Surrogate-model predictions

Calculations on Cd(0001) on LiYF4(101) (scheelite structure) with surrogate r²SCAN+rVV10 (remark: this method failed a lab check: a work of adhesion's change between two substrates) yield an interface separation energy of 0.3 J/m^2.